I vacancy in Na3OI (space group Pm-3m) was studied in ML-HSE06 hybrid DFT (remark: further charges may be stable), where its acceptor level (0/-1) above E_v equals 3.02 eV.
Within an ML model of a learned potential, amorphous Mg49Si32Sc19 oxide is found to have a mass density of 2.98 g/cc.